Properties predicted by machine learning (not first-principles results)

compound & space group & functional & hole mass [m_e] \\
\hline
Ag4Co7(PO4)6 & Cm & ML-r²SCAN+U & 9.0 \\